Neural-network predictions for known or invented materials (not simulated directly):

With ML-HSE06, we obtain for non-crystalline MgAlOx (Mg:Al = 51:49) (remark: a learned potential made the glass) a predicted Eg (with band tails) of 4.7 eV.